Estimates, from a fitted model

Columns: ML-estimated band gap [eV]; ML-estimated modulus of compression [GPa]
Hg3 K2 Se4: 1.86 24.0
Pr1.98Nd0.02Pb2O7: 2.30 152
CsLuZn5Se6S: 2.45 40.8
Nd1 O1 Sb1 Se2: 0.92 61
Au1 Dy1 S2: 2.34 58
Al1 Cu2 Lu1 Te4: 1.37 45.3
Ag3 Br20 Na1 Zr3 (#176): 2.23 14.4
Cs2SnI2.5Br3.5: 1.87 10.7
Cl2 Ni1 O6: 4.60 28.1
Ba4 Bi3 Cl1 S8: 1.43 38.6
K2BaSi2Se6: 2.97 19.7
Cu2 O4 Pb1: 1.17 129
Cd1 I4 O12 Sr1: 4.10 34.2
As1 Cs1 Mg1: 1.28 23.1
KCuSe2: 1.18 23.1
CsPbBr1.6Cl1.4: 2.56 17.9
TlCuSnSe3: 0.94 29.4
Cs2Sn0.89In0.62I5.38: 1.38 13.3
ZnPb3(SeCl2)2: 2.30 35.7
KLi2Sb: 1.49 21.3
Sr2Pb0.96Ba0.04O4: 1.82 105
Cl1 F10 Mn1 V12: 1.61 92
Ga0.79Sb1.21Te0.15: 0.61 47.6
CuC6O3N4H4: 2.94 15.0